Read every value below as a machine-learned estimate of what the stated method would give, not as a calculation or measurement. Some random noise has been added.

For the pairing energy for neutral defects (energy cost of separating the pair) of a pair made of an interstitial Zn atom and substitutional Be on the Ge site in zinc-blende Si$_{0.5}$Ge$_{0.5}$ (alloy in an ordered configuration), ML-DFT-HSE06 yields about 2.1 eV.
Next is the complex formed by a substitutional Hf impurity at the Si site and a substitutional vanadium impurity at the Ge site in zinc-blende SiGe (ordered alloy), where ML-DFT-HSE06 puts the binding energy (positive if bound) for neutral pair from neutral constituents at 1.8 eV.
In ML-DFT-r2SCAN, the relaxed separation energy per unit area associated with the Cu(001)/B-ended TiB2(0001) boundary decorated with 7.6e14 atoms/cm² of Cl (remark: not checked against measurements) is 0.2 J/m2.
ML-DFT-r2SCAN | the Fe_i defect at the interface between Cr3Si (A15) and SiGe(001) (remark: an idealized interface) | segregation energy (minimum dopant energy over interface sites minus its energy within the semiconductor) | about -2.5 eV
The ML-DFT-r2SCAN result for the minimum segregation energy (interface minus semiconductor interior, at the most favourable site) of an extra Mn atom between lattice sites at the Rh2Ge/SiGe(001) interface (remark: an idealized interface) is about -2.18 eV.
System: an interface between Mo and Ge(110) containing one Si atom in place of a host Ge atom (remark: an idealized interface); functional: ML-DFT-r2SCAN; energy of segregation (dopant at the optimal interface site minus dopant in the semiconductor): -0.5 eV.
We report the ML-DFT-r2SCAN segregation energy (dopant energy at the best interface site minus that inside the semiconductor) for one Ti atom in an interstitial position at the boundary between Si(001) and a film of Mo (bcc) (remark: an idealized interface) as -2.02 eV.
The ML-DFT-r2SCAN value of the segregation energy per dopant atom for the Te-on-Si substitution at the plane of contact between amorphous HfO2 and Si(001) (remark: an idealized interface; a learned potential made the glass) is -0.5 eV.
